Surrogate-model predictions

Compound, Symmetry, System, Functional, Result
zinc-blende SiGe, -, "sulfur–manganese defect pair (S_Si–Mn_i), an ordered alloy", ML-HSE06, "E_bind ((S_Si-Mn_i)[+1] from S_Si[0] + Mn_i[+1], energy released on pairing) 1.01 eV"
monoclinic HfO2, P21/c, N on O's site next to interstitial Mn, surrogate HSE06, "E_bind ((N_O-Mn_i)[+2] from N_O[-1] + Mn_i[+3], energy released on pairing) 1.89 eV"
gallium arsenide (GaAs), -, silicon–lithium defect pair (Si_Ga–Li_i), estimated HSE06, "E_bind (EF at the CBM, energy released on pairing) -0.13 eV"
beta-Si3N4, P63/m, In on Si's site next to a vacancy of Si, ML-predicted HSE06, "E_bind ((In_Si-Vac_Si)[-4] from In_Si[-1] + Vac_Si[-3], energy released on pairing) -0.92 eV"
HfZrO4, Pc, "C on O's site next to Na on Hf's site, an ordered alloy", ML-predicted HSE06, "E_bind ((C_O-Na_Hf)[+3] from C_O[+6] + Na_Hf[-3], energy released on pairing) 4.08 eV"
4H-SiC, P63mc, P on Si's site next to interstitial Li, ML-predicted HSE06, "E_bind (EF at midgap, energy released on pairing) -0.43 eV"
aluminum nitride (AlN), -, phosphorus–zinc defect pair (P_N–Zn_Al), ML-estimated HSE06, "E_bind ((P_N-Zn_Al)[+1] from P_N[+1] + Zn_Al[0], energy released on pairing) 1.63 eV"
rhombohedral LaAlO3, R-3c, F on O's site next to Li on Al's site, ML-estimated HSE06, "E_bind ((F_O-Li_Al)[-1] from F_O[+1] + Li_Al[-2], energy released on pairing) 0.84 eV"